ML-r²SCAN+rVV10 predicts that Ag<sub>2</sub>MgSnS<sub>4</sub> [I-42m] has a mean electron mass of 0.210 electron masses.
an ML model of a dielectric-dependent hybrid + spin-orbit coupling gives the LaScO<sub>3</sub>/PbTiO<sub>3</sub> heterojunction (substrate: Ba<sub>0.5</sub>Pb<sub>0.5</sub>Zr<sub>0.5</sub>Ge<sub>0.5</sub>O<sub>3</sub>(001)) (remark: this method failed a lab check) a hole barrier from the first layer into the second of -1.07 eV.